These calculated values have been blurred a little, so none is exact

hexagonal La2O3 (P-3m1), Al on La's site next to a vacancy of La | approximate HSE06 (remark: the host may rearrange around Al_La–v_La(0); the host may rearrange around Al_La–v_La(-1); Al_La–v_La can rearrange into a lower defect) | charge transition level (0/-1) below the conduction band minimum: 4.35 eV
rutile TiO2, H at an interstitial site paired with Ga on the Ti sublattice at nearest-neighbour distance | approximate HSE06 (remark: sensitive to the host's soft mode) | binding energy (Fermi level at the host's own trapped electron's level): -0.02 eV